# Predictions of a model fitted to DFT for real and hypothetical materials (not calculations)

Q: What does ML-HSE06 hybrid DFT give for monoclinic Cr3SbMo2Pb2O12 (Cm)?
A: The estimated band gap is 1.78 eV.

Q: What does ML-DD-RSH-CAM with spin-orbit coupling give for triclinic CaBeO2 (P-1)?
A: The estimated band gap is 8.16 eV.